Surrogate-model predictions for materials that may not exist (not simulated directly).

an ML model of the study of a defect (r²SCAN, against HSE06's band edges) gives Li on Mg's site in MgGeAs2 (space group I-42d) (remark: further charges may be stable) an E_form (mid-gap Fermi level, growth conditions favoring the defect) of 0.43 eV.
an ML model of the study of a defect (r²SCAN, against HSE06's band edges) gives Hf on V's site in Zn4V2O9 (space group P21) (remark: further charges may be stable) an E_form (mid-gap Fermi level, growth conditions favoring the defect) of 1.52 eV.
ML-r²SCAN with HSE06 band edges gives a nitrogen atom occupying an oxygen lattice site (N(O)) in CuOSbSe₂Sr (space group P2₁/m) (optimal growth conditions for forming the defect) (remark: further charges may be stable) a formation energy with the Fermi level at midgap of 2.53 eV.
ML-r²SCAN with HSE06 band edges predicts that a strontium atom occupying a calcium lattice site (Sr(Ca)) in Ca₂O₆PtSn (space group P2₁/c) (optimal growth conditions for forming the defect) (remark: further charges may be stable) has a formation energy with the Fermi level at midgap of 0.17 eV.
ML-r²SCAN with HSE06 band edges gives interstitial H in Sr4V6O19 (space group R3m) (in the growth that favours it most) (remark: further charges may be stable) a formation energy with the Fermi level at midgap of -0.44 eV.
an ML model of the study of a defect (r²SCAN, against HSE06's band edges) gives a nitrogen atom occupying an oxygen lattice site (N(O)) in magnesium orthovanadate (space group Cmce) (remark: further charges may be stable) an E_form (mid-gap Fermi level, growth conditions favoring the defect) of 3.42 eV.
an ML model of the study of a defect (r²SCAN, against HSE06's band edges) predicts that a lead atom occupying a bismuth lattice site (Pb(Bi)) in Bi₁₄O₂₄S (space group Cm) (remark: further charges may be stable) has an E_form (mid-gap Fermi level, growth conditions favoring the defect) of 0.08 eV.
ML-r²SCAN with HSE06 band edges gives Y on Cd's site in CdZnS2 (space group Pmc21) (in the growth that favours it most) (remark: further charges may be stable) a formation energy with the Fermi level at midgap of 0.54 eV.